ML-DFT-r2SCAN predicts that CaLaAlTiO6 (Pc) has a shear modulus of elasticity of 109 GPa. ML-PBE0 gives trigonal RbLiPbF6 (P-31c) an estimated band gap of 6.85 eV. ML-r2SCAN+rVV10 gives BL PtTe (remark: this method failed a lab check) an energy per unit area required to separate the layers of 0.712 J/m^2. ML-r2SCAN+rVV10 with HSE06 band edges gives tetragonal PdS(101) deposited on cubic Cs2SnCl6(110), fit 2 a valence band offset Ev(film) − Ev(substrate) of 2.47 eV. ML-DFT-HSE06 predicts that monoclinic Cs5RbF6 (C2/m) has an estimated band gap of 7.33 eV. ML-DFT-HSE06 predicts that glassy Sr0.5Si0.3Ta0.2O1.1N0.33 (remark: a learned potential made the glass) has an estimated electronic band gap taking tail states into account of 3.98 eV. ML-r2SCAN+U gives ErMn9Nb6AlNi3O36 (C2/m) a formation energy per atom of -2.42 eV/atom. ML-RPBE predicts that the monoclinic MnTiSiO5 (11-1) surface (C2/c) has an Ead of S using RPBE of 0.45 eV. ML-DFT-HSE06 gives Al on Si's site in Si (P63/mmc) (remark: further charges may be stable) a trap level Et − Ev (0/-) of 0.04 eV. ML-PBEsol + SOC predicts that orthorhombic NiRhGe (Pnma) has an electron-phonon resistivity at 300 K of 44.3 μΩ·cm. an ML model of a dielectric-dependent hybrid + SOC predicts that β-AlGaO3/β-AlInxGa1−xO3 (x = 0.25), coherently strained to (010)-oriented β-Al0.5In0.25Ga1.25O3 (remark: this method failed a lab check) has a conduction band offset Ec(second layer) − Ec(first layer) of -0.45 eV. ML-r2SCAN+rVV10 gives cubic CaO(100) on top of hexagonal YCuO2(10-10) (remark: this method failed a lab check) a work per unit area to separate the interface into two free surfaces of 0.79 J/m^2. ML-HSE06+D3 gives trigonal ordered Ge0.0625Sn0.9375C (P3m1) an estimated band gap of 1.27 eV. ML-DFT-r2SCAN predicts that tetragonal SrPd2As2 (I4/mcm) has a mean linear CTE at 300 K of 17.9 ppm/K. ML-DFT-HSE06 predicts that monoclinic C4H10SeSn (P21/c) has an estimated band gap of 4.24 eV. ML-DFT-r2SCAN gives La2Y4Mg9CuPd2 (R-3m) a formation energy per atom of -0.26 eV/atom.